{"compound": "Mn3Pd4Te4", "space_group": "P-43m", "system": "neutral Te vacancy, Te-rich", "method": "ML-r2SCAN", "formation energy [eV]": 2.48}